single-layer GaSe contacted by Zr(0001) by ML-r2SCAN+rVV10 → ideal work of separation (unrelaxed) 4.58 J/m2
monolayer SnO on IrTe2 by ML-r2SCAN+rVV10 → ideal work of separation (unrelaxed) 0.32 J/m2
single-layer WSSe (Se side down) contacted by Tl(10-10) by ML-r2SCAN+rVV10 → ideal work of separation (unrelaxed) 0.37 J/m2
single-layer HfS$_{2}$ contacted by Os(10-10) by ML-r2SCAN+rVV10 → ideal work of separation (unrelaxed) 1.88 J/m2